Estimates from a network trained on simulations for materials that may not exist

We ran ML-DFT (r2SCAN) on SbZnSn (P4/nmm) and found that its resistivity scaling figure of merit ρλ for the best axis is 13.7 ×10⁻¹⁶ Ω m².
When Sr5Cu2 (C2/c) is calculated with ML-DFT (r2SCAN), the resistivity scaling figure of merit ρλ for the best axis is 29.3 ×10⁻¹⁶ Ω m².
When ScMgCu2Ga2 (P-3m1) is calculated with ML-DFT (r2SCAN), the resistivity scaling figure of merit ρλ for the best axis is 10.1 ×10⁻¹⁶ Ω m².
When Tl6CoF12 (R-3) is calculated with ML-DFT (r2SCAN), the resistivity scaling figure of merit ρλ for the best axis is 77 ×10⁻¹⁶ Ω m².
We ran ML-DFT (r2SCAN) on Au4C2PS (P-6m2) and found that its resistivity scaling figure of merit ρλ for the best axis is 15.3 ×10⁻¹⁶ Ω m².
We ran ML-DFT (r2SCAN) on MoBeSi (Fdd2) and found that its resistivity scaling figure of merit ρλ for the best axis is 18.2 ×10⁻¹⁶ Ω m².
We ran ML-DFT (r2SCAN) on Ta8Mn3Nb7Ni6C13 (Imm2) and found that its resistivity scaling figure of merit ρλ for the best axis is 24.0 ×10⁻¹⁶ Ω m².
We ran ML-DFT (r2SCAN) on Mg3In (P63/mmc) and found that its resistivity scaling figure of merit ρλ for the best axis is 11.1 ×10⁻¹⁶ Ω m².
We ran ML-DFT (r2SCAN) on Ta2Nb7Ir11 (P1) and found that its resistivity scaling figure of merit ρλ for the best axis is 12.2 ×10⁻¹⁶ Ω m².
When CeGeAg (P-62m) is calculated with ML-DFT (r2SCAN), the resistivity scaling figure of merit ρλ for the best axis is 139 ×10⁻¹⁶ Ω m².
When Zr2Sc3HgSb6 (R-3m) is calculated with ML-DFT (r2SCAN), the resistivity scaling figure of merit ρλ for the best axis is 29.9 ×10⁻¹⁶ Ω m².
We ran ML-r²SCAN+rVV10 on Cs3In2Sb2 (Immm) and found that its resistivity scaling figure of merit ρλ for the best axis is 36.2 ×10⁻¹⁶ Ω m².
When Ti2TaPb (Cmcm) is calculated with ML-DFT (r2SCAN), the resistivity scaling figure of merit ρλ for the best axis is 14.1 ×10⁻¹⁶ Ω m².
When FePd4Au (P-62c) is calculated with ML-DFT (r2SCAN), the resistivity scaling figure of merit ρλ for the best axis is 10.2 ×10⁻¹⁶ Ω m².
When SrNi4C (P6/mmm) is calculated with ML-DFT (r2SCAN), the resistivity scaling figure of merit ρλ for the best axis is 14.7 ×10⁻¹⁶ Ω m².
We ran ML-DFT (r2SCAN) on Tl2Ra3O5F2 (I4/mmm) and found that its resistivity scaling figure of merit ρλ for the best axis is 100 ×10⁻¹⁶ Ω m².
We ran ML-DFT (r2SCAN) on Ta2FeSi3 (P63/mmc) and found that its resistivity scaling figure of merit ρλ for the best axis is 21.8 ×10⁻¹⁶ Ω m².
We ran ML-DFT (r2SCAN) on Ni5Al2SiB2 (P1) and found that its resistivity scaling figure of merit ρλ for the best axis is 12.5 ×10⁻¹⁶ Ω m².
We ran ML-DFT (r2SCAN) on HfRu2TiP (P4/mmm) and found that its resistivity scaling figure of merit ρλ for the best axis is 11.9 ×10⁻¹⁶ Ω m².
We ran ML-DFT (r2SCAN) on ZnNiCuAu (I-4m2) and found that its resistivity scaling figure of merit ρλ for the best axis is 7.1 ×10⁻¹⁶ Ω m².
When YGa3Te4 (R-3m) is calculated with ML-r²SCAN+rVV10, the resistivity scaling figure of merit ρλ for the best axis is 59.8 ×10⁻¹⁶ Ω m².
We ran ML-DFT (r2SCAN) on Ge6IrS5 (C2/m) and found that its resistivity scaling figure of merit ρλ for the best axis is 27.6 ×10⁻¹⁶ Ω m².
When RhPdBi6 (C2/m) is calculated with ML-r²SCAN+rVV10, the resistivity scaling figure of merit ρλ for the best axis is 24.6 ×10⁻¹⁶ Ω m².
We ran ML-DFT (r2SCAN) on La2Hf2Mg3Ni34Ag6 (Fmmm) and found that its resistivity scaling figure of merit ρλ for the best axis is 14.8 ×10⁻¹⁶ Ω m².